Surrogate-model predictions for materials that may not exist

ML-r2SCAN meta-GGA gives the VPt₃/GaP(100) contact an interfacial energy per unit area (γ_int) of 0.55 J m⁻².

ML-r²SCAN+rVV10 with HSE06 band edges predicts that R-3m SrNiF6(11-20) on Fd-3m Si(100), fit 2 has a VBO (SrNiF₆ − Si) of -3.05 eV.

ML-r2SCAN meta-GGA predicts that tetragonal CeAl₄ (No. 139) has a predicted bandgap energy of 0.00 eV.

ML-HSE06 hybrid DFT predicts that tetragonal CuGaAl₄Se₈ (101) (No. 111) (from the bulk band edges) has a VBM depth below vacuum of 6.11 eV.

ML-r2SCAN meta-GGA gives tetragonal CoAlPt₂ (No. 123) an E_f of -0.65 eV/atom.

ML-r²SCAN+rVV10 predicts that monolayer MoTe₂ in contact with Zn(10-10) has a work of adhesion W_adh for rigid separation of 0.43 J m⁻².

ML-r²SCAN with HSE06's shift gives Si₀.₈₁B₀.₁₉O₀.₂₂₉N₁.₁₁₇ glass (remark: a learned potential made the glass; this method failed a lab check) a predicted Tauc band gap of 4.54 eV.

ML-r²SCAN+rVV10 gives monoclinic PbGa₂Br₈ (001) (No. 12) a VBM depth below vacuum of 7.42 eV.

ML-r²SCAN+rVV10 predicts that CuSeF6 (R-3) has an E_f of -1.76 eV/atom.

ML-r²SCAN+rVV10 gives Ba6Hg9TeO14 (P-43m) an E_f of -1.47 eV/atom.

ML-r²SCAN+rVV10 gives amorphous Pd59Na41 oxide (remark: a learned potential made the glass) an elastic modulus (E) of 53 GPa.

an ML model of a dielectric-dependent hybrid + SOC predicts that the interface of Ba₀.₅Pb₀.₅Zr₀.₅Sn₀.₅O₃ with LaSc₀.₅Y₀.₅O₃, strained to Ba₀.₅Pb₀.₅Zr₀.₅Ge₀.₅O₃ (001) (remark: this method failed a lab check) has a VBO (Ba₀.₅Pb₀.₅Zr₀.₅Sn₀.₅O₃ − LaSc₀.₅Y₀.₅O₃) of 0.20 eV.